{"formula": "ZrZn/Ga2AsP (110) Schottky contact", "xc": "ML-r²SCAN", "γ_int [J m-2]": -0.23}
{"formula": "Hf5Ga3/GaSb (110) Schottky contact", "xc": "ML-r²SCAN", "γ_int [J m-2]": 0.55}
{"formula": "GdSi2/GaN (000-1) Schottky contact", "xc": "ML-r²SCAN", "γ_int [J m-2]": 0.23}
{"formula": "Er3Si5/InAlAs2 (110) Schottky contact", "xc": "ML-r²SCAN", "γ_int [J m-2]": 0.01}
{"formula": "Ti2N/O-terminated diamond (110) Schottky contact", "xc": "ML-r²SCAN", "γ_int [J m-2]": -3.54}
{"formula": "Sc5Si3/GaN (10-10) Schottky contact", "xc": "ML-r²SCAN", "γ_int [J m-2]": -0.20}
{"formula": "TaMoN/In2AsP (001) Schottky contact", "xc": "ML-r²SCAN", "γ_int [J m-2]": 0.35}
{"formula": "Mg2La/AlGaN2 (000-1) Schottky contact", "xc": "ML-r²SCAN", "γ_int [J m-2]": -0.04}